Machine-learning estimates, not calculations

Within ML-estimated HSE06, the nearest-neighbour pair of substitutional Zr on the Ga site and a single Cr interstitial in wurtzite GaN is found to have a binding energy for all-neutral constituents of 0.48 eV.
Within ML-estimated HSE06, the first-neighbour pair formed by the Li interstitial and Ge on the Si sublattice in 4H-SiC [P63mc] is found to have an energy gain upon Ge_Si(0) + Li_i(+1) → Ge_Si–Li_i(+1) of 0.12 eV.